Rough figures, taken from calculations and perturbed at random

{"compound": "HfZrO4", "space_group": "Pc", "system": "Sc on Hf's site next to Ti on Hf's site, an ordered alloy", "method": "approximate HSE06 hybrid DFT", "charge-state transition level (0/-1) referenced to the VBM [eV]": 0.53}